Estimates for ideal, clean interfaces

At the estimated r2SCAN+rVV10 level, hafnium disilicide (111) with an yttrium(0001) overlayer (remark: this method has passed no lab check, and failed one on pairs that react) shows an interfacial cleavage energy of 3.17 J m-2. At the estimated r2SCAN+rVV10 level, P-6m2 NbN(10-11) on Cmcm TiSi2(010) shows a work of separation (WoS) of 3.5 J m-2. At the estimated r2SCAN+rVV10 level, hexagonal tungsten mononitride (10-10)/tetragonal lanthanum oxytelluride (102) (remark: this method failed a lab check: work of separation) shows a work of separation (WoS) of 0.66 J m-2. According to estimated r2SCAN+rVV10, hexagonal lanthanum(0001)/FeB-type zirconium monogermanide (110) has a work of separation (WoS) of 2.25 J m-2.